{"formula": "LiMg4O27Sc4TeY6", "sg": "#2", "xc": "ML-HSE06", "predicted band gap [eV]": 0.36}
{"formula": "AlCuHgMn2Pd8", "sg": "#123", "xc": "ML-r²SCAN", "bulk modulus K [GPa]": 155}
{"formula": "RaSrMn2O6", "sg": "P63/mmc", "case": "Ra migration by the vacancy mechanism, charge: 2, path: the easiest", "xc": "ML-r2SCAN+U on a learned potential's paths", "migration barrier [eV]": 3.31}
{"formula": "CuCo2Se3", "sg": "P21/m", "xc": "ML-HSE06", "predicted band gap [eV]": 0.00}
{"formula": "PbI2 monolayer on a Rh (111) electrode", "xc": "ML-r2SCAN+rVV10 with HSE06 band edges", "remark": "this method failed a lab check", "Ec − EF at the interface [eV]": 0.19}
{"formula": "ZnAs2 (100) [P21/c]/ZnGa2Te4 (100) [I-4]", "xc": "ML-r2SCAN+rVV10 with HSE06 band edges", "valence band offset of the film with respect to the substrate [eV]": 0.63}
{"formula": "Ti4InPd2Ru4Rh", "sg": "P31m", "xc": "ML-r²SCAN", "heat of formation [eV/atom]": -0.62}
{"formula": "V9NiSi6", "sg": "I-42m", "xc": "ML-r²SCAN", "unscreened plasma frequency [eV]": 1.50}
{"formula": "BeP2Pb", "sg": "#122", "case": "(110) facet, from the bulk band edges", "xc": "ML-r2SCAN+rVV10", "IP [eV]": 5.00}
{"formula": "P-3m1 ZrTe2(0001) on Ia-3 Y2O3(110)", "xc": "ML-r2SCAN+rVV10", "remark": "this method failed a lab check", "work of separation [J/m^2]": 0.41}
{"formula": "PbHfO3/PbHfO3 grown on BaSnO3(001)", "xc": "an ML model of a dielectric-dependent hybrid with spin–orbit coupling", "remark": "this method failed a lab check", "valence band offset of the first layer with respect to the second layer [eV]": 0.04}
{"formula": "KPr(SeO4)2·H2O", "sg": "#14", "xc": "ML-r2SCAN+U", "remark": "4f levels left out", "predicted band gap [eV]": 4.71}
{"formula": "Ba2Bi2H2In2O9", "sg": "#2", "xc": "ML-HSE06", "predicted band gap [eV]": 3.51}
{"formula": "AlMg2Ru2", "sg": "#71", "xc": "ML-r²SCAN", "unscreened plasma frequency [eV]": 4.85}
{"formula": "NiGe (011)/Ni (001) interface", "xc": "ML-r2SCAN+rVV10", "remark": "this method failed a lab check", "work of separation [J/m^2]": 3.33}
{"formula": "ClF·HF", "sg": "#11", "xc": "ML-HSE06, on the structure from r2SCAN", "optical dielectric constant ε∞ calculated with HSE06": 2.25}
{"formula": "ordered HgAs1.5P0.5", "sg": "#19", "case": "(001) facet", "xc": "ML-r²SCAN", "surface energy [J/m^2]": 0.26}
{"formula": "Ge17Mn9Re4TbY6", "sg": "#25", "xc": "ML-r²SCAN", "resistivity ρ at 300 K [μΩ cm]": 141}
{"formula": "AlNi2Tm2", "sg": "#65", "xc": "ML-r²SCAN", "unscreened plasma frequency [eV]": 4.52}
{"formula": "amorphous Ca74Te19Y7", "xc": "ML-r²SCAN", "remark": "a learned potential made the glass", "formation energy per atom (E_form) [eV/atom]": -0.43}
{"formula": "Sr3Sn2O7 (100) [Cmcm]/SnO2 (110) [P42/mnm] junction", "xc": "ML-r2SCAN+rVV10", "remark": "this method failed a lab check", "work of separation [J/m^2]": 1.12}
{"formula": "PbWO4 (101)/La (111) interface", "xc": "ML-r2SCAN+rVV10", "remark": "this method failed a lab check", "work of separation [J/m^2]": 1.68}
{"formula": "Bi4Ni8Sc7Y", "sg": "#202", "xc": "ML-r²SCAN", "unscreened plasma frequency [eV]": 1.60}
{"formula": "MoO3 (100) [Pnma]/BiGaO3 (001) [Pcca]", "xc": "ML-r2SCAN+rVV10 with HSE06 band edges", "valence band offset of the film with respect to the substrate [eV]": -2.13}